Estimates for ideal, clean interfaces

According to ML-estimated r2SCAN+rVV10, Ni2Ge (100) covered by Os (0001) has a separation work of 3.73 J/m2.

At the ML-estimated r2SCAN+rVV10 level, Sr3P2O8 (0001) covered by Li2Te (111) shows a separation work of 0.68 J/m2.